Q: What does ML-HSE06 + spin-orbit coupling give for AlAs₀.₉₃₇₅Sb₀.₀₆₂₅/Zn₀.₆₈₇₅Mg₀.₃₁₂₅Se, coherently strained to (001)-oriented In₀.₃₇₅Al₀.₆₂₅As (remark: this method failed a lab check)?
A: The conduction-band edge of Zn₀.₆₈₇₅Mg₀.₃₁₂₅Se above that of AlAs₀.₉₃₇₅Sb₀.₀₆₂₅ is -0.11 eV.

Task: estimate the ML-r2SCAN+rVV10 result for double-layer NbOsSe₄ (remark: this method failed a lab check).
Answer: separation energy per unit area 0.366 J/m^2

Task: estimate the ML-DFT (r2SCAN) result for Ga₄ReMo₂Pt₃ [R-3m].
Answer: bulk resistivity at room temperature 32.5 micro-ohm cm

Q: What does ML-DFT (r2SCAN) give for Sc and Pt on each other's sites in Sc₃Pt₄In [R-3m] (charge: 0)?
A: The ΔE for site exchange of a nearby atom pair is 2.02 eV.

Q: What does ML-DFT (r2SCAN) give for Cs4SnS4 [P-43n]?
A: The electronic contribution to the dielectric constant from r2SCAN is 3.42.

Q: What does ML-hybrid DFT (HSE06) give for melt-quenched amorphous As₁₄Ga₅Se₈₁ (remark: a learned potential made the glass)?
A: The estimated bandgap energy with band tails omitted is 2.04 eV.

Task: estimate the ML-r2SCAN with HSE06 band edges result for Sb on S's site in La2Cu2O2TeS [P4mm] (in the growth that favours it most) (remark: further charges may be stable).
Answer: defect formation enthalpy with the Fermi energy at midgap 1.43 eV

Q: What does ML-DFT (r2SCAN) give for crystalline OsTaC₂ on top of Al₂O₃, interfacial oxygen 2 nm⁻² (remark: a learned potential made the glass)?
A: The unrelaxed Wad is 2.51 J/m^2.

Task: estimate the ML-DFT (r2SCAN) result for Cs₃Na₂Sr₂In₃Sb₁₄ [P2₁2₁2₁].
Answer: ε∞ 10.7

Q: What does ML-r2SCAN and r2SCAN+rVV10 give for rubidium hexabromopalladate [Fm-3m]?
A: The ε∞ is 4.96.

Task: estimate the ML-r2SCAN+U result for Ga and At on each other's sites in RaGaAtO6 [P312] (charge: 0).
Answer: ΔE for site exchange of a nearby atom pair 1.14 eV

Q: What does ML-DFT (r2SCAN) give for a (321) slab of Ti₆ZnAs [Pm-3]?
A: The electron work function is 3.59 eV.